Surrogate-model predictions

According to ML-r2SCAN+rVV10, MAX-phase Ti2AlN(0001) on top of hexagonal NbB2(0001) has an ideal work of separation of 7.3 J/m².

According to ML-r2SCAN+rVV10, Pm-3m ZrRh3(100) on I4/mmm RbAgO(110) (remark: this method failed a lab check: work of separation) has an ideal work of separation of 1.5 J/m².

At the ML-r2SCAN+rVV10 level, orthorhombic Sr2Nb2O7(010) on top of orthorhombic LaInO3(100) shows an ideal work of separation of 1.3 J/m².

At the ML-r2SCAN+rVV10 level, Cmcm CaAg(111) on Fm-3m Na2S(111) (remark: this method failed a lab check: work of separation) shows an ideal work of separation of 0.5 J/m².

According to ML-r2SCAN+rVV10, cubic GaSb(111)B on top of hexagonal MoSe2(0001) has an ideal work of separation of 0.3 J/m².

At the ML-r2SCAN+rVV10 level, orthorhombic LaScO3(100) on top of rhombohedral NaYS2(10-14) shows an ideal work of separation of 1 J/m².

At the ML-r2SCAN+rVV10 level, Pm-3n Nb3Sn(110) on Pm-3m LaPd3(110) shows an ideal work of separation of 4.1 J/m².

According to ML-r2SCAN+rVV10, C49 ZrSi2(001) on top of hexagonal CuS(0001) has an ideal work of separation of 1.8 J/m².